Estimated by a model fitted to DFT

monoclinic HfO2 in P21/c, Ca on Hf's site next to interstitial C
functional: ML-estimated HSE06
remark: shallow levels aren't counted
ε(2-/3-) − Ev: 4.19 eV

3C-silicon carbide in F-43m, No. 216, complex of aluminum incorporated on the silicon sublattice and a nickel interstitial
functional: ML-HSE06
Eb (EF at the CBM, positive means attraction): 0.21 eV